* tetragonal TaTe4 (100)/hexagonal Zr3Al3C5 (0001): ML-r2SCAN+rVV10 contact potential 2.0 eV
* cubic V3Si (111)/Td-TaIrTe4 (001): ML-r2SCAN+rVV10 contact potential -0.7 eV